These calculated values have been blurred a little, so none is exact

formula  space group  case  functional  remark  result
wurtzite GaN  -  nearest-neighbor pair of the N vacancy and Si replacing a Ga atom  approximate HSE06  -  reaction energy gain for Si_Ga(+1) + v_N(-1) → Si_Ga–v_N(0) 0.04 eV
4H-SiC  P63mc  complex of boron at a silicon site and fluorine replacing a carbon atom  approximate HSE06  -  defect-pair binding energy for B_Si(-1) + F_C(+1) → B_Si–F_C(0) 2.28 eV
hexagonal La2O3  P-3m1  Sr_La substitutional defect as a nearest neighbour of substitutional N on the O site  approximate HSE06  the host may rearrange around N_O–Sr_La(+2); the host may rearrange around N_O(+3); N_O(+3) may not be converged  binding energy associated with N_O(+3) + Sr_La(-1) → N_O–Sr_La(+2) 1.22 eV
diamond-cubic Ge  Fd-3m  nearest-neighbor pair of the germanium vacancy and arsenic at a germanium site  approximate HSE06  -  energy released by the reaction As_Ge(+1) + v_Ge(-4) → As_Ge–v_Ge(-3) 1.6 eV
α-Al2O3  R-3c  Mg on Al's site next to Zr on Al's site  approximate HSE06  -  equilibrium binding energy at mid-gap 0.6 eV
monoclinic ZrO2  -  1NN complex of the Ta_Zr substitutional defect with Ca on the Zr sublattice  approximate HSE06  -  binding energy at E_F = mid-gap 0.71 eV
beta-Si3N4  P63/m  single H interstitial next to substitutional O on the N site  approximate HSE06  the host may rearrange around O_N–H_i(0); the host may rearrange around O_N(0)  neutral-state association energy 3.86 eV
bulk hexagonal BN  -  C on N's site next to Mg on B's site  approximate HSE06  C_N–Mg_B(-2) has rearranged away from the named sites  association energy for C_N(-1) + Mg_B(-1) → C_N–Mg_B(-2) 0.27 eV